{"formula": "RbZnP", "sg": "P6₃/mmc", "xc": "ML-r2SCAN", "static εr": 11.2}
{"formula": "NaFePb₂O₆", "sg": "C2/c", "xc": "ML-r²SCAN+U and HSE06", "optical dielectric constant": 4.87}
{"formula": "YPd₃/Ge (111) metal-semiconductor junction", "xc": "ML-r2SCAN", "interfacial energy [J/m^2]": 0.13}
{"formula": "BiOCl", "sg": "P4/nmm", "case": "temperature: 300", "xc": "ML-r2SCAN", "mean κ_lat at room temperature with no phonon–isotope scattering (r2SCAN phonon BTE) [W m-1 K-1]": 3.5}
{"formula": "La₃Al₂CrO₉", "sg": "P3̄m1", "case": "V_O[0], O-rich chemical potentials", "xc": "ML-r²SCAN+U", "formation energy E_f [eV]": 6.14}
{"formula": "Hg₃Te₃SO₁₂", "sg": "P1̄", "xc": "ML-r²SCAN+rVV10", "bulk modulus B [GPa]": 43.7}
{"formula": "LiYZn₂Te₄", "sg": "P2/m", "xc": "ML-r2SCAN", "r2SCAN high-frequency relative permittivity": 8.01}
{"formula": "LaGa₃O₆", "sg": "C2/c", "xc": "ML-r²SCAN+rVV10", "remark": "without LO-TO splitting", "maximum zone-center phonon frequency (no LO-TO splitting) [1/cm]": 797}